Machine-learning estimates, not calculations

| Crystal | Case | Functional | Result |
|---|---|---|---|
| zinc-blende ZnSe | Ti on the Zn site paired with a Zn vacancy, q = -1 | surrogate r2SCAN | hopping barrier for long-range diffusion 1.57 eV |
| wurtzite ZnO | N_O bound to a nearest-neighbour O vacancy in the +3 charge state | ML-predicted r2SCAN | long-range migration barrier 1.48 eV |